Estimates for ideal, clean interfaces

compound  theory  work per unit area to separate the interface into two free surfaces [J/m2]
P-6m2 WC(10-10) on P42/mnm RuO2(110)  ML-predicted r2SCAN+rVV10  2.09
DyCl3 (001) grown on WS2 (0001)  ML-predicted r2SCAN+rVV10  0.19
Ir2P (111) grown on LaSn3 (100)  ML-predicted r2SCAN+rVV10  2.88
TiRe (111) grown on CoPt (001)  ML-predicted r2SCAN+rVV10  4.9